Estimated by a model fitted to DFT

Compound	Method	Remark	Interface separation energy [J/m²]
orthorhombic CrB(111) on a cubic Ir2P(100) substrate	ML-estimated r²SCAN+rVV10	-	5.49
hexagonal Ta4AlC3(0001) on a hexagonal ZrB2(10-11) substrate	ML-estimated r²SCAN+rVV10	-	4.31
tetragonal Co2B(101) on a rhombohedral ZnSnF6(01-12) substrate	ML-estimated r²SCAN+rVV10	this method failed a lab check: work of separation	0.75
Pnma Pt2Ge3(001) on I4/mmm Pt2Si(101)	ML-estimated r²SCAN+rVV10	-	2.19
tetragonal TiGa3(112) on a cubic CsBr(110) substrate	ML-estimated r²SCAN+rVV10	this method failed a lab check: work of separation	0.32
hexagonal CuS(0001) on a trigonal Ba5Nb4O15(0001) substrate	ML-estimated r²SCAN+rVV10	this method failed a lab check: work of separation	0.58
cubic TiN(100) on a tetragonal InGaP2(100) [zincblende (110)] substrate	ML-estimated r²SCAN+rVV10	this method failed a lab check: work of separation	0.89
tetragonal Hf3Ge2(100) on a cubic ThN(100) substrate	ML-estimated r²SCAN+rVV10	-	2.91